amorphous Ga54Al36B10; ML-DFT-r2SCAN (remark: a learned potential made the glass); formation energy: 0.1 eV/atom
amorphous Fe57P27Si16; ML-DFT-r2SCAN (remark: a learned potential made the glass); formation energy: -0.1 eV/atom